Surrogate-model predictions

With ML-HSE, we obtain for Si on Ga's site next to Ta on Ga's site in zinc-blende GaP in F-43m (remark: shallow levels aren't counted) a trap level Et − Ev (2+/1+) of 0.91 eV.
Calculations on the Co–Si complex (Co_{i}–Si_{Zr}) in monoclinic ZrO2 with ML-HSE (remark: shallow levels aren't counted) yield a trap level Et − Ev (3+/2+) of 1.4 eV.
Calculations on a vacancy of O next to interstitial Fe in monoclinic HfO2 in P21/c with ML-estimated HSE (remark: shallow levels aren't counted) yield a trap level Et − Ev (5+/4+) of 1.16 eV.
Calculations on the Cu–Be complex (Cu_{i}–Be_{i}) in alpha-quartz SiO2 with estimated HSE (remark: shallow levels aren't counted) yield a trap level Et − Ev (1+/1−) of 6.51 eV.